{"formula": "Co3VTi3Si4Ge2C2", "sg": "#99", "case": "(001) facet", "xc": "an ML model of the study of adsorption in HSE06 (starting from r2SCAN's structures)", "hybrid-DFT (HSE06) adsorption energy for *O [eV]": 0.27}
{"formula": "ZnY3Ge3", "sg": "#12", "case": "(001) facet", "xc": "an ML model of the study of adsorption in HSE06 (starting from r2SCAN's structures)", "hybrid-DFT (HSE06) adsorption energy for *O [eV]": -1.35}
{"formula": "Zn4Pt4Rb", "sg": "#87", "case": "(210) facet", "xc": "ML-RPBE", "E_ads(H) from RPBE [eV]": -0.26}
{"formula": "CsTlSc2S4", "sg": "P-6m2", "case": "(10-12) surface", "xc": "ML-RPBE", "E_ads(N) from RPBE [eV]": 1.55}
{"formula": "Sn6Mn6Lu", "sg": "#191", "case": "(21-30) facet", "xc": "ML-DFT-r2SCAN", "meta-GGA (r2SCAN) adsorption energy for *H [eV]": -0.59}
{"formula": "Ni5Y2C3", "sg": "#127", "case": "(101) facet", "xc": "ML-DFT-r2SCAN", "meta-GGA (r2SCAN) adsorption energy for *N [eV]": -1.05}
{"formula": "ZnCdMg30O32", "sg": "#123", "case": "(001) facet", "xc": "ML-DFT-r2SCAN", "meta-GGA (r2SCAN) adsorption energy for *H [eV]": 1.04}
{"formula": "MgRh2Ca", "sg": "#225", "case": "(110) facet", "xc": "an ML model of the study of adsorption in HSE06+D4 (starting from r2SCAN's structures)", "HSE06-D4 adsorption energy of H2O [eV]": -0.94}
{"formula": "NiW2C3", "sg": "#160", "case": "(11-20) facet", "xc": "ML-DFT-r2SCAN", "meta-GGA (r2SCAN) adsorption energy for *H [eV]": -1.12}
{"formula": "Ga8ScHf3Ge8", "sg": "#139", "case": "(103) facet", "xc": "ML-RPBE", "E_ads(O) from RPBE [eV]": -1.03}
{"formula": "RuNiSc", "sg": "#74", "case": "(101) facet", "xc": "ML-RPBE", "E_ads(H) from RPBE [eV]": -0.66}
{"formula": "Cd2Tl2Cs2Cl9F3", "sg": "#149", "case": "(0001) facet", "xc": "an ML model of the study of adsorption in HSE06+D4 (starting from r2SCAN's structures)", "fluorine adsorption energy E_ads at the HSE06-D4 level [eV]": 2.35}
{"formula": "Rh5Co4Zr", "sg": "#83", "case": "(120) facet", "xc": "an ML model of the study of adsorption in HSE06 (starting from r2SCAN's structures)", "HSE06 adsorption energy of OH [eV]": -0.91}
{"formula": "Li2KSbS4", "sg": "#121", "case": "(110) facet", "xc": "an ML model of the study of adsorption in HSE06 (starting from r2SCAN's structures)", "hybrid-DFT (HSE06) adsorption energy for *H [eV]": 0.57}
{"formula": "Sr3GeO5", "sg": "Immm", "case": "(001) surface", "xc": "ML-DFT-r2SCAN", "energy of adsorption of CH3 (r²SCAN meta-GGA) [eV]": 0.94}
{"formula": "Rh11Si5", "sg": "#221", "case": "(100) facet", "xc": "ML-DFT-r2SCAN", "meta-GGA (r2SCAN) adsorption energy for *S [eV]": -2.31}